sigma-Nb2Pt was studied in ML-r²SCAN, quasi-harmonic to first order, where its average linear CTE at 300 K (r2SCAN) equals 6.8 ×10⁻⁶ K⁻¹.
Within ML-r2SCAN, the (113) surface of CaNd2Al2O7 (P42/mnm) is found to have a surface energy per unit area of 1.55 J/m^2.
Within ML-HSE06, a Ba vacancy (VBa) in BaMgO7P2 (P-1, No. 2) (remark: further charges may be stable) is found to have a (0/1−) defect level above the top of the valence band of 0.85 eV.
Within ML-r²SCAN+rVV10 with HSE06 band edges, the IrO2 (101)/LaCuO2 (01-12) contact, fit 2 (remark: this method failed a lab check) is found to have a Schottky barrier to the conduction band of 2.37 eV.